Estimated by a model fitted to DFT

Task: estimate the surrogate HSE06 result for the Zr_{Ga}–V_{As} pair in CuAu-I ordered In0.5Ga0.5As (ordered arrangement of the alloy atoms).
Answer: binding energy (positive if they attract) (Zr_Ga(+1) + v_As(+1) + 2 e⁻ → Zr_Ga–v_As(0)) 0.31 eV

Q: What does estimated HSE06 give for the K_{Al}–Ni_{i} pair in AlN?
A: The binding energy (positive if they attract) (K_Al(-2) + Ni_i(0) → K_Al–Ni_i(-2)) is 0.55 eV.

Q: What does surrogate HSE06 give for P on O's site next to Sb on Al's site in alpha-Al2O3 (R-3c)?
A: The binding energy (positive if they attract) (P_O(-1) + Sb_Al(-2) → P_O–Sb_Al(-3)) is 0.25 eV.

Task: estimate the estimated HSE06 result for the Bi_{Si}–Zr_{Si} pair in Si.
Answer: binding energy (positive if they attract) (Fermi level at the valence band's top) 0.14 eV

Q: What does ML-predicted HSE06 give for the Sc_{Si}–Si_{Hf} pair in hafnon (HfSiO4)?
A: The binding energy (positive if they attract) (Sc_Si(0) + Si_Hf(+1) → Sc_Si–Si_Hf(+1)) is 1.44 eV.

Task: estimate the ML-estimated HSE06 result for the Li_{Sn}–Nb_{Sn} pair in rutile SnO2.
Answer: binding energy (positive if they attract) (Li_Sn(-1) + Nb_Sn(+1) → Li_Sn–Nb_Sn(0)) 1.21 eV

Q: What does ML-estimated HSE06 give for Mn on Ga's site next to Se on As's site in zinc-blende GaAs (F-43m)?
A: The binding energy (positive if they attract) (Mn_Ga(-1) + Se_As(+1) → Mn_Ga–Se_As(0)) is 0.63 eV.

Task: estimate the ML-HSE06 result for a pair made of Ni at an interstitial site and vanadium at an interstitial site in c-BN.
Answer: binding energy (positive if they attract) (Ni_i(+1) + vanadium_i(+2) → Ni_i–vanadium_i(+3)) -0.71 eV

Q: What does estimated HSE06 give for the F_{O}–Li_{i} pair in alpha-quartz SiO2?
A: The binding energy (positive if they attract) (F_O(-1) + Li_i(-1) → F_O–Li_i(-2)) is -0.03 eV.

Task: estimate the ML-estimated HSE06 result for the Hf_{Ga}–N_{i} pair in beta-Ga2O3.
Answer: binding energy (positive if they attract) (Fermi level at the host's own trapped hole's level) -1.51 eV

Task: estimate the ML-HSE06 result for the Ru_{Ge}–Te_{Ge} pair in Ge.
Answer: binding energy (positive if they attract) (Ru_Ge(0) + Te_Ge(+2) + e⁻ → Ru_Ge–Te_Ge(+1)) 0.74 eV

Task: estimate the ML-HSE06 result for the Al_{Zn}–Ni_{i} pair in ZnO.
Answer: binding energy (positive if they attract) (Al_Zn(+1) + Ni_i(+1) → Al_Zn–Ni_i(+2)) -0.67 eV

Q: What does ML-HSE06 give for the Cl_{P}–Cl_{P} pair in InP?
A: The binding energy (positive if they attract) (Cl_P(0) + Cl_P(0) → Cl_P–Cl_P(0)) is 0.51 eV.

Q: What does ML-predicted HSE06 give for the La_{C}–Cl_{i} pair in C (#227)?
A: The binding energy (positive if they attract) (La_C(0) + Cl_i(+1) → La_C–Cl_i(+1)) is 2.48 eV.

Task: estimate the ML-HSE06 result for the Sc_{La}–Sr_{La} pair in hexagonal La2O3 (#164).
Answer: binding energy (positive if they attract) (Sc_La(+1) + Sr_La(0) → Sc_La–Sr_La(+1)) 0.51 eV

Q: What does ML-predicted HSE06 give for the H_{i}–K_{i} pair in monoclinic HfO2 (#14)?
A: The binding energy (positive if they attract) (H_i(+1) + K_i(+1) → H_i–K_i(+2)) is -0.07 eV.

Q: What does ML-estimated HSE06 give for vanadium (V, which isn't a vacancy) on Si's site next to Y on Si's site in 4H-SiC (P63mc)?
A: The binding energy (positive if they attract) (vanadium_Si(0) + Y_Si(-1) → vanadium_Si–Y_Si(-1)) is 0.32 eV.

Task: estimate the surrogate HSE06 result for F on O's site next to interstitial N in alpha-quartz GeO2 (P3121).
Answer: binding energy (positive if they attract) (between neutral defects) 3.83 eV

Q: What does ML-HSE06 give for the As_{Si}–Co_{i} pair in zinc-blende Si0.5Ge0.5 (#216) (ordered arrangement of the alloy atoms)?
A: The binding energy (positive if they attract) (Fermi level at mid-gap) is -0.4 eV.

Task: estimate the ML-HSE06 result for In on Sr's site next to a vacancy of O in tetragonal SrTiO3 (I4/mcm).
Answer: binding energy (positive if they attract) (In_Sr(+1) + v_O(+2) → In_Sr–v_O(+3)) 0.08 eV

Q: What does ML-estimated HSE06 give for Mg on Zn's site next to interstitial H in InGaZnO4 (P2/m) (an ordered alloy)?
A: The binding energy (positive if they attract) (Mg_Zn(0) + H_i(+1) → Mg_Zn–H_i(+1)) is 0.03 eV.

Q: What does surrogate HSE06 give for the Te_{O}–Cu_{i} pair in bixbyite In2O3?
A: The binding energy (positive if they attract) (Te_O(+6) + Cu_i(+2) → Te_O–Cu_i(+8)) is -2.8 eV.

Task: estimate the ML-predicted HSE06 result for the Fe_{Hf}–Ge_{Hf} pair in ordered Hf0.5Zr0.5O2 (#7) (ordered arrangement of the alloy atoms).
Answer: binding energy (positive if they attract) (Fe_Hf(-2) + Ge_Hf(-2) → Fe_Hf–Ge_Hf(-4)) -0.31 eV

Task: estimate the ML-predicted HSE06 result for the Hf_{Ti}–Y_{Ti} pair in rutile TiO2.
Answer: binding energy (positive if they attract) (Hf_Ti(0) + Y_Ti(-1) → Hf_Ti–Y_Ti(-1)) -0.1 eV